Values estimated by a neural network for materials that may not exist (not simulated directly)

ML-r2SCAN run on As2HgS4 in No. 227, temp. 300 K finished: lattice thermal diffusivity = 0.6 mm²/s
ML-r²SCAN+rVV10 run on Sr2SiTe2S2 in P21/m, at 300 K finished: lattice thermal diffusivity = 0.7 mm²/s
ML-r2SCAN run on ZnGe3Bi2O10 in Pnma, at 300 K finished: lattice thermal diffusivity = 0.7 mm²/s
ML-r²SCAN+rVV10 run on AgCaSeTe2Y in No. 63, temp. 300 K finished: lattice thermal diffusivity = 0.8 mm²/s
ML-r²SCAN+U run on CoNbO4 in I41md, at 300 K finished: lattice thermal diffusivity = 3.5 mm²/s
ML-r2SCAN run on Sr7CaMn2O12 in R32, at 300 K finished: lattice thermal diffusivity = 1.7 mm²/s
ML-r²SCAN+rVV10 run on Ba7Ge5S20 in Ibca, at 300 K finished: lattice thermal diffusivity = 0.5 mm²/s
ML-r²SCAN+U run on Na3O6Sn2W in No. 12, temp. 300 K finished: lattice thermal diffusivity = 1.2 mm²/s